Estimated by a model fitted to DFT

With surrogate r2SCAN+rVV10, we obtain for a K3OI (100) [Pm-3m]/InAs (100) [F-43m] stack a work of separation of 1.1 J/m².
Calculations on a VH2 (111) [Fm-3m]/NbN (10-11) [P-6m2] stack with surrogate r2SCAN+rVV10 yield a work of separation of 3.3 J/m².